ML estimates for known or invented materials (not simulated directly).

| compound | symmetry | method | remark | result |
|---|---|---|---|---|
| amorphous SiO2/HfO2 with a mixed-oxide dipole layer (50% Ce, 50% Li) | - | ML-r²SCAN | a learned potential made the glass; this method failed a lab check; the HfO2 is largely crystalline | threshold shift -0.726 V |
| SrCo2Ge2 | Fddd, orthorhombic | ML-HSE06 | - | predicted band gap 0.00 eV |